Q: What does ML-r2SCAN give for crystalline Mo3NbN4 on amorphous HfO2 (remark: a learned potential made the glass)?
A: The unrelaxed work of separation is 2.17 J/m².

Task: estimate the ML-r2SCAN result for IrSi on amorphous Al2O3 (remark: a learned potential made the glass).
Answer: unrelaxed work of separation 1.61 J/m²